Compound & Method & Result \\
\hline
F-43m ZnS(110) on P4/nmm LaOF(001) & ML-r²SCAN+rVV10 with HSE06 band edges & valence band offset ΔE_v (positive if lower in LaOF) 1.27 eV \\
Pbcn MgTe2O5(010) on Fm-3m KI(110), fit 4 & ML-r²SCAN+rVV10 with HSE06 band edges & valence band offset ΔE_v (positive if lower in KI) 0.13 eV \\